Crystal & Space group & Method & Cohesive energy with spin-orbit coupling [eV/atom] \\
\hline
Mg4Pt3Si & P4/mmm & ML-r²SCAN & 4.02 \\